Machine-learning estimates, not calculations

LaMg₃(110)/NdRhO₃(100) junction by ML-predicted r2SCAN+rVV10 (remark: this method failed a lab check: work of separation) → work of separation 3.84 J/m²
PdGa(110)/Ag₂GeO₃(001) junction by ML-predicted r2SCAN+rVV10 (remark: this method failed a lab check: work of separation) → work of separation 2.25 J/m²
film of AgMg(110) on LiF(110) (rock salt structure) by ML-predicted r2SCAN+rVV10 (remark: this method failed a lab check: a work of adhesion's change between two substrates) → work of separation 0.68 J/m²
Fm-3m Cu(110) on P21/m Nb2Se3(10-1) by ML-predicted r2SCAN+rVV10 → work of separation 1.42 J/m²
P63/mmc Mo2GaC(10-10) on Fd-3m LiGa(110) by ML-predicted r2SCAN+rVV10 → work of separation 1.81 J/m²
film of Na(110) on In₂O₃(0001) (corundum structure) by ML-predicted r2SCAN+rVV10 (remark: this method failed a lab check: a work of adhesion's change between two substrates) → work of separation 1.67 J/m²
TaB(010)/BaS₃(001) junction by ML-predicted r2SCAN+rVV10 (remark: this method failed a lab check: work of separation) → work of separation 3.38 J/m²
Fm-3m Ag(100) on R-3m KErTe2(10-11) by ML-predicted r2SCAN+rVV10 (remark: this method failed a lab check: work of separation) → work of separation 0.61 J/m²
CaZrO₃(001)/SrP(101̄0) junction by ML-predicted r2SCAN+rVV10 → work of separation 1.22 J/m²
Fe₃Al(110)/ZnGa₂O₄(110) junction by ML-predicted r2SCAN+rVV10 (remark: this method failed a lab check: work of separation) → work of separation 2.5 J/m²
CaF₂(111)/GeSe(100) junction by ML-predicted r2SCAN+rVV10 → work of separation 0.29 J/m²
Ir₃Si(110)/Ru(0001) junction by ML-predicted r2SCAN+rVV10 → work of separation 5.48 J/m²
PtSb(101̄0)/Ta₃B₂(111) junction by ML-predicted r2SCAN+rVV10 → work of separation 3.05 J/m²
FePt(101)/MgS(100) junction by ML-predicted r2SCAN+rVV10 (remark: this method failed a lab check: work of separation) → work of separation 0.94 J/m²
YB₁₂(110)/CsS(101) junction by ML-predicted r2SCAN+rVV10 (remark: this method failed a lab check: work of separation) → work of separation 0.88 J/m²
rhombohedral LaAlO₃(101̄4)/AlSb(110) junction by ML-predicted r2SCAN+rVV10 → work of separation 1.34 J/m²